Surrogate-model predictions

[ML-HSE06] cubic Sc2O3 (Ia-3), Se on O's site next to a vacancy of Sc: binding energy (positive if they attract) (Se_O(+2) + v_Sc(-3) → Se_O–v_Sc(-1)) = 3.99 eV
[estimated HSE06] zinc-blende InP (F-43m), Ga on In's site next to a vacancy of In: binding energy (positive if they attract) (between neutral defects) = 0.1 eV
[ML-predicted HSE06] InGaZnO4 (P2/m), Na on Ga's site next to a vacancy of O, an ordered alloy: binding energy (positive if they attract) (Na_Ga(-2) + v_O(+2) → Na_Ga–v_O(0)) = 1.99 eV
[surrogate HSE06] wurtzite AlN (P63mc, no. 186), yttrium–arsenic defect pair (Y_{Al}–As_{N}): binding energy (positive if they attract) (As_N(+1) + Y_Al(0) → As_N–Y_Al(+1)) = 0.15 eV
[ML-predicted HSE06] 4H-SiC (P63mc, no. 186), gallium–gallium defect pair (Ga_{Si}–Ga_{C}): binding energy (positive if they attract) (Ga_C(+1) + Ga_Si(0) → Ga_C–Ga_Si(+1)) = 1.48 eV
[ML-estimated HSE06] antiferrodistortive SrTiO3, fluorine–silicon defect pair (F_{i}–Si_{O}): binding energy (positive if they attract) (between neutral defects) = 2.34 eV
[ML-estimated HSE06] 2H-WS2 (P63/mmc), Lu on W's site next to Ti on W's site: binding energy (positive if they attract) (Fermi level at the valence band's top) = 0.2 eV
[ML-predicted HSE06] alpha-Al2O3 (R-3c, no. 167), nitrogen–iron defect pair (N_{O}–Fe_{Al}): binding energy (positive if they attract) (Fe_Al(0) + N_O(+1) → Fe_Al–N_O(+1)) = 0.77 eV
[ML-estimated HSE06] Si2N2O (Cmc21), Ge on Si's site next to a vacancy of Si: binding energy (positive if they attract) (between neutral defects) = 0.42 eV
[estimated HSE06] beta-Si3N4 (P63/m, no. 176), lithium–hydrogen defect pair (Li_{i}–H_{i}): binding energy (positive if they attract) (Fermi level at the conduction band's bottom) = -0.01 eV
[estimated HSE06] hexagonal GaN, titanium–beryllium defect pair (Ti_{Ga}–Be_{Ga}): binding energy (positive if they attract) (Fermi level at the valence band's top) = 0.18 eV
[surrogate HSE06] diamond-cubic Ge (Fd-3m), S on Ge's site next to interstitial N: binding energy (positive if they attract) (S_Ge(0) + N_i(0) → S_Ge–N_i(0)) = 1.42 eV
[ML-estimated HSE06] MgO (Fm-3m), B on Mg's site next to Cl on O's site: binding energy (positive if they attract) (B_Mg(-1) + Cl_O(+1) → B_Mg–Cl_O(0)) = 1.92 eV
[estimated HSE06] wurtzite BeO, chlorine–magnesium defect pair (Cl_{i}–Mg_{Be}): binding energy (positive if they attract) (Mg_Be(0) + Cl_i(0) → Mg_Be–Cl_i(0)) = 0.72 eV
[ML-HSE06] monoclinic ZrO2 (P21/c), Ca on Zr's site next to Mg on Zr's site: binding energy (positive if they attract) (Fermi level at mid-gap) = -0.58 eV
[surrogate HSE06] beta-Ga2O3, silicon–calcium defect pair (Si_{Ga}–Ca_{Ga}): binding energy (positive if they attract) (Fermi level at mid-gap) = 0.56 eV
[ML-HSE06] cubic BAs (F-43m), K on B's site next to Sc on B's site: binding energy (positive if they attract) (between neutral defects) = 0.52 eV
[ML-predicted HSE06] zincblende GaAs, tellurium–scandium defect pair (Te_{As}–Sc_{Ga}): binding energy (positive if they attract) (between neutral defects) = 0.09 eV
[estimated HSE06] alpha-quartz SiO2, copper–carbon defect pair (Cu_{i}–C_{i}): binding energy (positive if they attract) (C_i(-2) + Cu_i(+1) → C_i–Cu_i(-1)) = 4.06 eV
[ML-predicted HSE06] wurtzite ZnO (P63mc, no. 186), selenium–aluminum defect pair (Se_{O}–Al_{Zn}): binding energy (positive if they attract) (Al_Zn(+1) + Se_O(0) → Al_Zn–Se_O(+1)) = -0.19 eV
[ML-estimated HSE06] HfSiO4 (I41/amd), Ge on Si's site next to Nb on Si's site: binding energy (positive if they attract) (between neutral defects) = 0.05 eV
[surrogate HSE06] ZnTe (F-43m, no. 216), hydrogen–iron defect pair (H_{i}–Fe_{Zn}): binding energy (positive if they attract) (Fe_Zn(0) + H_i(-1) → Fe_Zn–H_i(-1)) = 0.25 eV
[surrogate HSE06] CaF2 (Fm-3m, no. 225), germanium–aluminum defect pair (Ge_{Ca}–Al_{Ca}): binding energy (positive if they attract) (Al_Ca(-1) + Ge_Ca(-2) → Al_Ca–Ge_Ca(-3)) = 0.96 eV
[surrogate HSE06] diamond cubic Si (Fd-3m, no. 227), manganese–sulfur defect pair (Mn_{i}–S_{Si}): binding energy (positive if they attract) (S_Si(+1) + Mn_i(+1) → S_Si–Mn_i(+2)) = 0.78 eV